A fitted model's guesses for real and hypothetical materials (not first-principles results)

At the ML-r2SCAN+rVV10 level, a (001)-oriented surface of ordered PtSe$_{0.6}$S$_{0.4}$ (P4$_2$/mmc) shows an ionization energy of 5.62 eV.
According to ML-r2SCAN meta-GGA, the (11-20) surface of BaNa2CdBr6 (R3m) has an ionization energy of 6.78 eV.
At the ML-r2SCAN meta-GGA level, a (100)-oriented surface of BiMoO$_6$Sn (P4$_2$nm) shows an ionization energy of 5.76 eV.
According to ML-r2SCAN+rVV10, a (010)-oriented surface of Bi$_2$O$_{10}$Si$_3$Sr (P$\bar{1}$) has an ionization energy of 6.23 eV.
At the ML-r2SCAN+D4 level, the (100) surface of LaLuOS2 (C2/m) shows an ionization energy of 5.74 eV.
At the ML-r2SCAN+rVV10 level, a (101)-oriented surface of Cs$_2$MgSnTe$_4$ (C2/c) shows an ionization energy of 4.51 eV.
At the ML-r2SCAN meta-GGA level, a (31$\bar{1}$)-oriented surface of Ga$_4$O$_7$Zn (C2/c) shows an ionization energy of 7.06 eV.
According to ML-r2SCAN meta-GGA, a (112)-oriented surface of Al$_{12}$As$_2$Ca$_7$O$_{30}$ (I4$_1$22) has an ionization energy of 5.19 eV.
According to ML-r2SCAN meta-GGA, a (0001)-oriented surface of Li$_2$O$_4$Te (R$\bar{3}$c) has an ionization energy of 6.50 eV.
At the ML-r2SCAN+rVV10 level, a (001)-oriented surface of Cd$_3$P$_2$ (C2/m) shows an ionization energy of 4.40 eV.
According to ML-r2SCAN meta-GGA, a (100)-oriented surface of FeO$_3$Sr$_2$ (C2/c) has an ionization energy of 2.22 eV.
At the ML-r2SCAN meta-GGA level, a (10$\bar{1}$4)-oriented surface of AlGd$_2$O$_6$Sc (R$\bar{3}$) shows an ionization energy of 6.33 eV.